{"formula": "In0.5625Al0.4375As/In0.625Al0.375As0.4375P0.5625 on In0.375Al0.625As(001)", "xc": "ML-HSE06 + SOC", "remark": "this method failed a lab check", "conduction band offset ΔEc (positive if lower in In₀.₅₆₂₅Al₀.₄₃₇₅As) [eV]": 0.16}